{"formula": "YNi2", "sg": "Fd-3m", "xc": "ML-r²SCAN", "free-carrier plasma frequency [eV]": 3.2}
{"formula": "Rh-Pd-In compound RhPdIn2", "sg": "Fm-3m", "case": "(211)-oriented surface", "xc": "ML-r²SCAN", "surface energy γ [J/m²]": 1.2}
{"formula": "iridium zinc gallium arsenide (Ir8ZnGa5As)", "sg": "P4mm", "xc": "ML-r²SCAN", "B_0 [GPa]": 242}
{"formula": "amorphous boron aluminum zirconium oxide (B0.51Al0.41Zr0.08O1.54)", "xc": "ML-r²SCAN+rVV10", "remark": "a learned potential made the glass", "mass per unit volume [g/cm3]": 2.8}
{"formula": "Sn5Se2I6 homobilayer", "xc": "ML-r²SCAN+rVV10", "remark": "this method failed a lab check", "energy per unit area required to separate the layers [J/m²]": 0.23}
{"formula": "amorphous aluminum tantalum oxide (Al0.61Ta0.39O1.89)", "xc": "ML-r²SCAN+rVV10", "remark": "a learned potential made the glass", "formation energy per atom (E_form) [eV per atom]": -3.1}
{"formula": "Ca-Ga-Cr compound CaGa2Cr2", "sg": "I4/mmm", "xc": "ML-r²SCAN", "free-carrier plasma frequency [eV]": 3.0}
{"formula": "BaCdSe2O8", "sg": "R-3", "xc": "ML-r²SCAN", "B_0 [GPa]": 47}